Ni11C13 in Fmmm, (100) surface / ML-DFT-r2SCAN / work function 4.98 eV
PtCoO$_{2}$(01-12) (R-3m)/BaO$_{2}$(001) (I4/mmm) / ML-r2SCAN+rVV10 with HSE06 band edges (remark: this method failed a lab check) / electron barrier 2.55 eV
Sr4LaTe5 in I4/mmm, (101) surface / ML-r2SCAN+rVV10 / work function 2.71 eV
non-crystalline 89SiO$_{2}$-11SrO (mol%) / ML-DFT-HSE06 (remark: a learned potential made the glass) / predicted gap with tail states 5.56 eV
triclinic C$_{26}$H$_{31}$N$_{3}$O$_{6}$ in P1 / ML-r2SCAN+rVV10 / shear modulus 5.2 GPa
LaYO$_{3}$/SrZrO$_{3}$ heterostructure, strained to BaSnO$_{3}$ (001) / an ML model of a dielectric-dependent hybrid + SOC (remark: this method failed a lab check) / electron barrier from the first layer into the second -1.42 eV
triclinic C$_{10}$H$_{10}$OS in P-1 / ML-HSE06+D3 / predicted band gap 3.65 eV
V6InSi in Pm-3, neutral Si vacancy, Si-rich / ML-DFT-r2SCAN / formation energy 4.27 eV
non-crystalline 27Al$_{2}$O$_{3}$-45.4ZrO$_{2}$-14.9La$_{2}$O$_{3}$-12.8TiO$_{2}$ (mol%) / ML-r2SCAN+rVV10 (remark: a learned potential made the glass) / density 4.81 g/cm³
rhombohedral InGeSe in R-3m, fluorine incorporated on the selenium sublattice / ML-r2SCAN+rVV10 with HSE06 band edges (remark: further charges may be stable) / transition level above valence band (0/-1) 0.59 eV
tetragonal ZnNi$_{3}$O$_{4}$ in P-4m2 / ML-DFT-r2SCAN / predicted band gap 0.82 eV
monoclinic Nb$_{9}$Ta$_{3}$AsP$_{3}$O$_{24}$ in Cm / ML-GW (G0W0 from r2SCAN) / predicted band gap 1.13 eV
orthorhombic GaNb$_{2}$(111) slab in Fddd / ML-DFT-r2SCAN / surface energy 2.31 J/m²
La4In3FeNi3 in Amm2 / ML-DFT-r2SCAN / formation energy -0.38 eV per atom
monoclinic Zn$_{2}$NiSr$_{8}$ in C2/m / ML-r2SCAN+rVV10 / shear modulus 8.0 GPa
tetragonal Fe$_{2}$TiHfSb$_{2}$ in P-4m2 / ML-DFT-r2SCAN / predicted band gap 0.00 eV